ML-r2SCAN+rVV10 gives tetragonal intermetallic LaHfBi₂ (P4/nmm, No. 129) an imaginary dielectric function ε2 (interband only) at 3 eV of 15.1.
ML-r²SCAN predicts that tetragonal intermetallic Pd₉Ga₂Bi (P4/mmm, No. 123) has an imaginary dielectric function ε2 (interband only) at 3 eV of 13.5.
ML-r²SCAN predicts that tetragonal Y₃Mn₃P₂Pt₃Se₇ (P4̄m2, No. 115) has an imaginary dielectric function ε2 (interband only) at 3 eV of 9.6.
ML-r²SCAN gives orthorhombic intermetallic MgZr₆Pd₅ (Immm, No. 71) an imaginary dielectric function ε2 (interband only) at 3 eV of 8.3.
ML-r²SCAN predicts that LaFeNi2GeRh2 (C2) has an imaginary dielectric function ε2 (interband only) at 3 eV of 14.6.
ML-r²SCAN gives tetragonal intermetallic TiNi₉Zn₂ (P4/mmm, No. 123) an imaginary dielectric function ε2 (interband only) at 3 eV of 12.9.
ML-r²SCAN predicts that monoclinic intermetallic Rh₆Au (C2/m, No. 12) has an imaginary dielectric function ε2 (interband only) at 3 eV of 13.5.
ML-r²SCAN gives Ga9Co2Ir10Rh3 (R-3) an imaginary dielectric function ε2 (interband only) at 3 eV of 14.6.
ML-r²SCAN predicts that orthorhombic intermetallic HfAl₅ (Cmmm, No. 65) has an imaginary dielectric function ε2 (interband only) at 3 eV of 22.1.
ML-r²SCAN gives tetragonal intermetallic MnCoAl₂ (P4/mmm, No. 123) an imaginary dielectric function ε2 (interband only) at 3 eV of 12.7.
ML-r²SCAN predicts that Zr3Cu2Al (P4/mmm) has an imaginary dielectric function ε2 (interband only) at 3 eV of 12.5.
ML-r2SCAN+rVV10 gives K4HoSc4Bi3S2 (P-6m2) an imaginary dielectric function ε2 (interband only) at 3 eV of 8.1.
ML-r²SCAN gives triclinic intermetallic Zr₈Zn₈CoIr₇ (P1, No. 1) an imaginary dielectric function ε2 (interband only) at 3 eV of 18.2.
ML-r²SCAN predicts that cubic intermetallic LiTi₂Hg₃Ir (Fm3̄m, No. 225) has an imaginary dielectric function ε2 (interband only) at 3 eV of 18.1.
ML-r²SCAN gives tetragonal intermetallic LuIn₄ (I4/m, No. 87) an imaginary dielectric function ε2 (interband only) at 3 eV of 11.8.
ML-r²SCAN predicts that tetragonal intermetallic Y₂Pt₄ZnSn₃ (P4̄m2, No. 115) has an imaginary dielectric function ε2 (interband only) at 3 eV of 9.3.
ML-r²SCAN gives orthorhombic barium palladium silicide (Ba₂Pd₅Si₄) (Fmmm, No. 69) an imaginary dielectric function ε2 (interband only) at 3 eV of 8.0.
ML-r²SCAN predicts that orthorhombic intermetallic GaHfZn₆ (Amm2, No. 38) has an imaginary dielectric function ε2 (interband only) at 3 eV of 20.8.
ML-r²SCAN predicts that YAu9Ga2 (P4/mmm) has an imaginary dielectric function ε2 (interband only) at 3 eV of 9.8.
ML-r²SCAN gives cubic ordered Nb₀.₆₈₇₅Ta₀.₃₁₂₅ (Pm3̄m, No. 221) an imaginary dielectric function ε2 (interband only) at 3 eV of 18.7.
ML-r²SCAN gives tetragonal Al₃Ni₁₇PPt₂ (P4/mmm, No. 123) an imaginary dielectric function ε2 (interband only) at 3 eV of 11.3.
ML-r2SCAN+rVV10 gives AgPdTe4 (P2/m) an imaginary dielectric function ε2 (interband only) at 3 eV of 6.56.
ML-r²SCAN gives tetragonal intermetallic Ag₆MoRu (I4/mmm, No. 139) an imaginary dielectric function ε2 (interband only) at 3 eV of 11.2.
ML-r²SCAN predicts that Zn4Ni4Al (I4/mmm) has an imaginary dielectric function ε2 (interband only) at 3 eV of 9.6.
ML-r²SCAN predicts that orthorhombic intermetallic Ba₂Ag₃Au (Fmmm, No. 69) has an imaginary dielectric function ε2 (interband only) at 3 eV of 4.68.
ML-r²SCAN gives tetragonal zirconium nitride (Zr₂N) (P4₂/mnm, No. 136) an imaginary dielectric function ε2 (interband only) at 3 eV of 12.0.
ML-r²SCAN gives hexagonal hafnium copper scandium nitride (Hf₄CuScN₂) (P6̄m2, No. 187) an imaginary dielectric function ε2 (interband only) at 3 eV of 11.4.
ML-r²SCAN gives trigonal intermetallic SrCaZn₂Sn₂ (P3̄m1, No. 164) an imaginary dielectric function ε2 (interband only) at 3 eV of 11.6.
ML-r²SCAN predicts that cubic vanadium platinum germanide (V₆PtGe) (Pm3̄, No. 200) has an imaginary dielectric function ε2 (interband only) at 3 eV of 17.9.
ML-r2SCAN+rVV10 gives tetragonal indium silver antimonide (In₂AgSb) (P4̄m2, No. 115) an imaginary dielectric function ε2 (interband only) at 3 eV of 11.9.
ML-r²SCAN gives hexagonal intermetallic Zn₈CuNiRh₄ (P6₃/mmc, No. 194) an imaginary dielectric function ε2 (interband only) at 3 eV of 10.0.
ML-r²SCAN gives tetragonal intermetallic BaAu₂LiGa (I4̄m2, No. 119) an imaginary dielectric function ε2 (interband only) at 3 eV of 6.18.